Calculated results with some random noise added

| Compound | System | Functional | Transition level ε(+2/-1) measured from the VBM [eV] |
|---|---|---|---|
| m-hafnia | substitutional silicon on the hafnium site adjacent to substitutional nitrogen on the oxygen site | approximate hybrid DFT (HSE06) | 1.83 |